ML estimates for possibly hypothetical materials (not simulated directly).

We ran ML-HSE06 on Ba₂GaTaO₆ (P3̄m1) and found that its predicted band gap is 5.12 eV. We ran ML-r²SCAN with HSE06 band edges on the Ni₂In/4H-SiC (0001) contact (remark: this method failed a lab check) and found that its electron barrier is 1.35 eV. When a β-Al₁.₂₅Ga₀.₇₅O₃/β-Al₀.₇₅Ga₁.₂₅O₃ heterostructure, (001) orientation, at the in-plane lattice constant of β-Ga₂O₃ is calculated with an ML model of a dielectric-dependent hybrid+SOC (remark: this method failed a lab check), the electron barrier from the first layer into the second is -0.47 eV. We ran ML-HSE06 on Fe₂AuBi (P1) and found that its predicted band gap is 0.00 eV.